Estimated by a model fitted to DFT

{"formula": "wurtzite GaN", "sg": "P63mc", "case": "Y(Ga)–S(N)", "xc": "ML-predicted HSE06", "binding energy of the complex (S(N)⁺¹ + Y(Ga)⁰ → (S(N)-Y(Ga))⁺¹, positive = bound) [eV]": -0.15}
{"formula": "m-HfO2", "case": "P(O)–Nb(Hf)", "xc": "ML-estimated HSE06", "binding energy of the complex (Nb(Hf)⁺¹ + P(O)⁺¹ → (Nb(Hf)-P(O))⁺², positive = bound) [eV]": 0.32}